Surrogate-model predictions

m-HfO2, Ta_Hf-Li_i complex / ML-predicted HSE06 (remark: shallow levels aren't counted) / 0/-1 level, VBM-referenced 5.58 eV
zinc-blende GaP, Fe on Ga's site next to interstitial Be / surrogate HSE06 / binding energy when E_F lies at the conduction band's bottom 0.41 eV
alpha-quartz GeO2 (P3121), Ge on O's site next to S on O's site / surrogate HSE06 (remark: shallow levels aren't counted) / (+1/0) level measured from the valence band maximum 2.74 eV
2H-WSe2 (P63/mmc), Ti atom occupying a W site paired with the W vacancy / surrogate HSE06 / binding energy (positive if they attract) (Ti_W(-2) + v_W(-1) → Ti_W–v_W(-3)) -0.13 eV
CaF2 (Fm-3m), interstitial Cu diffusion, fluorite-type, charge 0 / estimated HSE06 / diffusion barrier 1.17 eV
zinc-blende InP, first-neighbour pair formed by C on the In sublattice and one Mo atom in place of a host In atom / ML-predicted HSE06 / energy gain upon C_In(+1) + Mo_In(+1) → C_In–Mo_In(+2) 0.2 eV
rutile SnO2, complex of lanthanum on the tin site and an antimony atom occupying a tin site / surrogate HSE06 / pair binding energy for a Fermi level at the valence band's top -0.08 eV
θ-Al2O3, complex of As replacing an O atom and a W_Al substitution / ML-HSE06 / binding energy of the complex formed via As_O(-1) + W_Al(-1) → As_O–W_Al(-2) 0.51 eV
β-Si3N4, nearest-neighbour pair of an extra O atom between lattice sites and an empty N lattice site / surrogate HSE06 (remark: shallow levels aren't counted) / thermodynamic charge transition level (+2/+1) from the valence band 0.18 eV
cubic In2O3, Fe_In-In_i pair / ML-HSE06 / binding energy (positive if they attract) (Fe_In(-1) + In_i(+3) → Fe_In–In_i(+2)) 2.73 eV
rhombohedral perovskite LaAlO3, Sc on La's site next to Sr on Al's site / surrogate HSE06 / binding energy of the neutral pair 0.72 eV
La2O3 (P-3m1), +5 state of Nb atom at an interstitial site, hexagonal / surrogate HSE06 / diffusion barrier 1.61 eV
HfZrO4 (Pc), single Li atom replacing Hf adjacent to La on the Hf sublattice, an ordered alloy / estimated HSE06 / energy released by the reaction La_Hf(-1) + Li_Hf(-3) → La_Hf–Li_Hf(-4) -0.19 eV
zinc-blende SiGe, substitutional C on the Ge sublattice next to a W_Si substitution, an ordered alloy / ML-estimated HSE06 / complex binding energy for total charge 0 0.55 eV
cuprite (Cu2O), Ag_Cu-Zr_Cu pair / estimated HSE06 / binding energy evaluated at the conduction band's bottom 0.14 eV
cubic Y2O3, complex of W at an Y site and Zn at an Y site / surrogate HSE06 (remark: shallow levels aren't counted) / ε(-1/-2) − E_V 5.06 eV
beta-Ga2O3 (C2/m), In replacing a Ga atom next to a La_Ga substitution / ML-estimated HSE06 / binding energy in the neutral charge state -0.01 eV
bulk hexagonal BN, first-neighbour pair formed by one B atom in place of a host N atom and the Hf_B substitutional defect / ML-HSE06 / binding energy evaluated at the conduction band's bottom 1.05 eV
wurtzite GaN, Hf_Ga-O_N complex / ML-HSE06 / binding energy (positive if they attract) (Hf_Ga(+1) + O_N(+1) + 2 e⁻ → Hf_Ga–O_N(0)) -0.25 eV
4H-SiC, F_i interstitial beside substitutional Ga on the C sublattice / estimated HSE06 / equilibrium binding energy at the valence band's top 1.27 eV
diamond cubic Si (Fd-3m), O in place of one Si atom paired with Te replacing a Si atom / ML-HSE06 (remark: shallow levels aren't counted) / ε(+2/+1) above the valence band maximum 0.34 eV
α-quartz SiO2, Li at an interstitial site and Li at an interstitial site on neighbouring sites / estimated HSE06 / pair binding energy for a Fermi level at the valence band's top -1.17 eV
GaAs (F-43m), P_As–V_As complex in the -3 charge state, zinc-blende / ML-estimated HSE06 / migration enthalpy 2.57 eV
zircon (ZrSiO4), pair made of vanadium at an interstitial site and a Li atom occupying a Zr lattice site / estimated HSE06 hybrid DFT (remark: shallow levels aren't counted) / transition level above valence band (+2/+1) 0.9 eV